Approximate values from a learned model for possibly hypothetical materials (not calculations):

Within ML-HSE06 + SOC, the ZnS1−xTex (x = 0.5625)–GaAs1−xPx (x = 0.6875) heterointerface grown on InP(001) (remark: this method failed a lab check) is found to have a band offset CBM(second layer) − CBM(first layer) of -0.46 eV.